{"compound": "F₁₅NdZr₃", "space_group": "R3m, No. 160", "method": "ML-r²SCAN", "vibrational free energy (100 K) [meV/atom]": 49.1}
{"compound": "lanthanum fluoride selenide", "space_group": "P6̄m2, No. 187", "method": "ML-r²SCAN", "vibrational free energy (100 K) [meV/atom]": 27.6}
{"compound": "Ca₂CdPd₂", "space_group": "C2/c, No. 15", "method": "ML-r²SCAN", "vibrational free energy (100 K) [meV/atom]": 16.0}
{"compound": "B₃Ge₄Ni₄", "space_group": "Immm, No. 71", "method": "ML-r²SCAN", "vibrational free energy (100 K) [meV/atom]": 49.7}